To the reader: each result here is what a machine-learned model estimates the named functional would give, not a calculation or measurement. Some random noise has been added.

Surrogate HSE06 complex binding energy (sum of the two neutral formation energies minus that of the neutral pair) for the Cl interstitial paired with a single vanadium interstitial at nearest-neighbour distance in GeO2 (P3121): 4.7 eV.
Applied to Na on the W sublattice as a nearest neighbour of one Si atom in place of a host Se atom in bulk 2H-WSe2 (remark: all defects neutral), surrogate HSE06 gives the binding energy as 1.1 eV.
Note on an empty O lattice site and one P atom in place of a host O atom on neighbouring sites in SrTiO3 (I4/mcm): neutral complex binding energy with surrogate HSE06 is about 3.2 eV.
Surrogate HSE06 puts the pair stabilization energy (energy saved by combining two neutral defects into a neutral complex) for interstitial Al adjacent to Pt occupying one B site in cubic BN at 1.63 eV.
The complex binding energy (sum of the two neutral formation energies minus that of the neutral pair) for a complex of the Hf adatom and the P_S substitutional defect at nearest-neighbour separation in monolayer WS2, according to surrogate HSE06, is about 1.5 eV.
Method: surrogate HSE06; property: neutral-pair binding energy (positive when the pair is more stable than its separate neutral parts); structure: a complex of the Be vacancy and Ti on the Be sublattice at nearest-neighbour separation in BeO; value: about 7.5 eV.
In the surrogate HSE06 description of the nearest-neighbour configuration of the Ag_i defect and Ti on the Ga sublattice in zinc-blende GaAs (remark: all defects neutral), the defect-pair binding energy is about 0.78 eV.
Surrogate HSE06 puts the defect-defect binding energy for a defect pair in Y2O3 (Ia-3) with an extra Cu atom between lattice sites next to Cl at an interstitial site (remark: all defects neutral) at 4.19 eV.
The surrogate HSE06 data give the neutral-pair binding energy for zircon, ZrSiO4 with the Sc-on-Zr substitution sitting right next to a vacancy on the Zr sublattice as about -0.4 eV.
We consider the nearest-neighbour configuration of an interstitial Cu atom and interstitial Na in 3C-SiC, for which the surrogate HSE06 binding energy (energy released when two neutral defects form a neutral pair) is 1.2 eV.
Surrogate HSE06 | Y2O3 (Ia-3) containing a single Sc atom replacing Y and Co at an interstitial site as nearest neighbours (remark: all defects neutral) | defect-defect binding energy | 1.7 eV
Surrogate HSE06 association energy (energy released on pairing, with all species neutral) for an interstitial W atom and Cr on the Al sublattice in adjacent positions in the zinc-blende AlAs lattice: about 1.63 eV.
For the 1NN complex of a vacancy left by a missing Cd atom with the Te monovacancy in zinc-blende CdTe, we find the surrogate HSE06 binding energy (separated minus paired, all defects neutral) to be 2.75 eV.
